1. TmAgSe2 [#19]: ML-r²SCAN largest thickness coupling k2 0.04 %
2. LaSc15O24 [#5]: ML-r²SCAN largest thickness coupling k2 0.23 %
3. ordered Mg0.25Cd0.25Hg0.5Se [#121]: ML-r²SCAN+rVV10 and r²SCAN largest thickness coupling k2 1.57 %
4. Fe4OSe3 [P-43m]: ML-r²SCAN largest thickness coupling k2 0.55 %
5. BaCd3Si10As16 [#8]: ML-r²SCAN largest thickness coupling k2 0.31 %
6. La3GaTe6 [#36]: ML-r²SCAN largest thickness coupling k2 0.14 %
7. La3AsO6 [Cmc21]: ML-r²SCAN+rVV10 and r²SCAN largest thickness coupling k2 1.18 %
8. Ca2CrFeO7 [#8]: ML-r²SCAN+U and HSE06 largest thickness coupling k2 2.28 %
9. ordered Mg0.75Hg0.25Se [#215]: ML-r²SCAN largest thickness coupling k2 1.39 %
10. Cd2CrVO7 [Cm]: ML-r²SCAN+U and HSE06 largest thickness coupling k2 3.97 %
11. BiYS3 [#161]: ML-r²SCAN largest thickness coupling k2 11.06 %
12. LiAlTeO [I212121]: ML-r²SCAN largest thickness coupling k2 0.61 %
13. K2BiSe3 [#34]: ML-r²SCAN largest thickness coupling k2 2.12 %
14. Po3RuSe2S6 [#187]: ML-r²SCAN+rVV10 and r²SCAN largest thickness coupling k2 0.62 %
15. Sr2OS [#8]: ML-r²SCAN largest thickness coupling k2 3.88 %
16. Sr2Ag2SSeF2 [P4mm]: ML-r²SCAN largest thickness coupling k2 0.07 %
17. Mg3Be3Hg8Se5S9 [#156]: ML-r²SCAN largest thickness coupling k2 1.70 %
18. Tl2O2 [#187]: ML-r²SCAN largest thickness coupling k2 1.49 %
19. Be4OSe3 [#215]: ML-r²SCAN largest thickness coupling k2 0.94 %
20. BaCaMgSbAs [Cmc21]: ML-r²SCAN+rVV10 and r²SCAN largest thickness coupling k2 1.42 %
21. SrAg2GeS4 [#121]: ML-r²SCAN largest thickness coupling k2 0.29 %
22. Ra2Ag2TeSeF2 [#99]: ML-r²SCAN largest thickness coupling k2 0.06 %
23. NdAl3Ga4O12 [#6]: ML-r²SCAN largest thickness coupling k2 0.80 %
24. CrO3 [#161]: ML-r²SCAN largest thickness coupling k2 11.87 %
25. Ag2BiO3 [Pnn2]: ML-r²SCAN largest thickness coupling k2 8.54 %
26. W3MoSe2S6 [P-6m2]: ML-r²SCAN+rVV10 and r²SCAN largest thickness coupling k2 0.00 %
27. CoGa2Se4 [#82]: ML-r²SCAN and PBEsol+U largest thickness coupling k2 0.09 %
28. AgPd(AlF4)F2 [#1]: ML-r²SCAN largest thickness coupling k2 3.38 %
29. Mg3BeS4 [Pmn21]: ML-r²SCAN+rVV10 and r²SCAN largest thickness coupling k2 3.48 %
30. Cs3Ta2V4S16 [#4]: ML-r²SCAN+rVV10 and r²SCAN largest thickness coupling k2 0.76 %
31. KVMn2S7 [#5]: ML-r²SCAN and HSE06 largest thickness coupling k2 1.86 %
32. Y2As4O13 [#20]: ML-r²SCAN largest thickness coupling k2 0.00 %